formula  symmetry  functional  electron effective mass [m₀]
monoclinic K3WF6  C2/m  ML-r2SCAN+U  0.57
trigonal CaCl2·6H2O  P321  ML-r2SCAN+rVV10  0.47
monoclinic SrGe2O4  P2_1/c  ML-DFT (r2SCAN)  1.24
beta-barium hydroxide  -  ML-DFT (r2SCAN)  0.47
orthorhombic ordered InGaGe0.5Si0.5As2  Imm2  ML-r2SCAN+rVV10  0.063
monoclinic Ga3SbSe6  C2/m  ML-HSE06 with spin-orbit coupling where it matters, over all directions  0.47
tetragonal CdV2O4  I4_1/a  ML-r2SCAN+U  12.3
monoclinic C5H8SnBrN2  C2/m  ML-r2SCAN+rVV10  3.1
Tl2TiO5  P63/m  ML-DFT (r2SCAN)  0.35
MgCd2P2  P-3m1  ML-r2SCAN+rVV10  0.151
tetragonal HgBeSe2  P4_12_12  ML-r2SCAN+rVV10  0.196
Bi2CuAlSe5  Cmc21  ML-DFT (r2SCAN)  0.37
Ba4Ti3O10  Cmce  ML-DFT (r2SCAN)  2.56
Cs3BP2  C2/c  ML-r2SCAN+rVV10  0.78
triclinic C6H24Cl6Br3Sb  P-1  ML-r2SCAN+rVV10  2.61
tetragonal Sr3Cr2O7  I4/mmm  ML-r2SCAN+U  12.0
LiBaUN3  P21/m  ML-DFT (r2SCAN)  4.0
monoclinic LiTl(NO3)2  C2/c  ML-DFT (r2SCAN)  3.4
Ba3Ca3Ti2Zn2O12  R-3c  ML-r2SCAN+U  2.72
trigonal ordered TlGdTe0.5S1.5  P3m1  ML-r2SCAN+rVV10  1.31
monoclinic Mg2SnS4  P2/m  ML-r2SCAN+rVV10  0.37
monoclinic TiMnNbPO8  P2_1/m  ML-r2SCAN+U  4.9
tetragonal TiCoVO6  P4_2nm  ML-r2SCAN+U  1.83
CaBiBS4  C2/m  ML-r2SCAN+rVV10  0.68